Machine-learning estimates, not calculations

{"formula": "4H-SiC", "case": "cadmium–titanium complex (Cd_C–Ti_C)", "xc": "estimated HSE06", "remark": "shallow levels aren't counted", "transition level above valence band (0/-1) [eV]": 1.76}
{"formula": "beta-Ga2O3", "sg": "C2/m", "case": "Li on Ga's site next to interstitial Na", "xc": "ML-predicted HSE06", "remark": "shallow levels aren't counted", "transition level above valence band (+1/0) [eV]": 0.96}
{"formula": "cubic InP", "sg": "F-43m", "case": "chlorine–potassium complex (Cl_P–K_In)", "xc": "ML-HSE06", "remark": "shallow levels aren't counted", "transition level above valence band (+1/0) [eV]": 0.06}
{"formula": "cubic Y2O3", "sg": "Ia-3", "case": "nitrogen–sodium complex (N_i–Na_i)", "xc": "surrogate HSE06", "remark": "shallow levels aren't counted", "transition level above valence band (0/-1) [eV]": 3.76}
{"formula": "m-ZrO2", "case": "carbon–cadmium complex (C_O–Cd_Zr)", "xc": "surrogate HSE06", "remark": "shallow levels aren't counted", "transition level above valence band (+1/0) [eV]": 3.43}
{"formula": "wurtzite AlN", "sg": "P63mc", "case": "C on N's site next to In on Al's site", "xc": "surrogate HSE06", "remark": "shallow levels aren't counted", "transition level above valence band (+3/+1) [eV]": 0.48}
{"formula": "monoclinic HfO2", "sg": "P21/c", "case": "rhenium–nickel complex (Re_Hf–Ni_i)", "xc": "surrogate HSE06", "remark": "shallow levels aren't counted", "transition level above valence band (+2/+1) [eV]": 2.89}
{"formula": "theta-Al2O3", "sg": "C2/m", "case": "Ba on Al's site next to Ga on O's site", "xc": "ML-predicted HSE06", "remark": "shallow levels aren't counted", "transition level above valence band (0/-1) [eV]": 4.29}
{"formula": "2H-MoS2", "sg": "P63/mmc", "case": "arsenic–tungsten complex (As_S–W_Mo)", "xc": "ML-estimated HSE06", "remark": "shallow levels aren't counted", "transition level above valence band (0/-1) [eV]": 0.41}
{"formula": "quartz (SiO2)", "sg": "P3221", "case": "boron–hafnium complex (B_Si–Hf_Si)", "xc": "ML-estimated HSE06", "remark": "shallow levels aren't counted", "transition level above valence band (0/-1) [eV]": 2.1}
{"formula": "diamond cubic Si", "sg": "Fd-3m", "case": "indium–strontium complex (In_Si–Sr_Si)", "xc": "surrogate HSE06", "remark": "shallow levels aren't counted", "transition level above valence band (0/-1) [eV]": 0.72}